Cu3KP3O8F6 (C2/c, No. 15) / ML-r2SCAN / estimated band-gap energy: 1.37 eV
Pd9Sc2Si (P4/mmm, No. 123) / ML-r2SCAN / estimated band-gap energy: 0.00 eV